Values estimated by a neural network.

At the ML-r²SCAN level, NbCuFeCo (space group F-43m, no. 216) shows a plasma frequency of 3.0 eV.
At the ML-r2SCAN+rVV10 level, amorphous Zn0.55Sn0.36Ge0.09O1.45 (remark: a learned potential made the glass) shows a density of 6.0 g/cm³.
At the ML-r²SCAN level, Ru with Zr in solid solution (750 K) shows a free energy of segregation to grain boundaries of -0.6 eV.
According to ML-HSE06 + SOC, the In0.5Ga0.5P/gallium phosphide heterojunction (substrate: GaAs(001)) (remark: this method failed a lab check) has an electron barrier from the first layer into the second of -0.2 eV.